Machine-learning estimates for real and hypothetical materials (not calculations).

formula, symmetry, method, "ideal solar cell efficiency η (thickness L = 0.5 μm, direct absorption) [%]"
C22H30YN12Se8, P-1, ML-r2SCAN+rVV10 shifted to the HSE06 gap, 12